Provenance: each value below was estimated by a machine-learned model emulating the named method, and none was calculated or measured. Some random noise has been added.

Here the binding energy (neutral pair relative to its separate neutral parts, positive if bound) for Sn on the Te sublattice directly beside the Co-on-Te substitution in 1L MoTe2 is given by estimated HSE06 hybrid DFT as 1.47 eV.
[estimated HSE06 hybrid DFT] The pairing energy (energy released on pairing) for neutral pair from neutral constituents for the (Mo_B–Mn_i) defect complex in h-boron nitride (P6_3/mmc) is about 1.19 eV.
Density functional theory with estimated HSE06 hybrid DFT puts the binding energy E_b (positive = bound) for neutral defects for a complex of Li in an interstitial position and a Mn substitutional (Li_i–Mn_Si) in diamond cubic silicon at 1.6 eV.
Entry for Br on C's site next to interstitial F in 4H-SiC (P63mc): estimated HSE06 hybrid DFT complex binding energy for neutral pair from neutral constituents (energy released on pairing) = 2.9 eV.
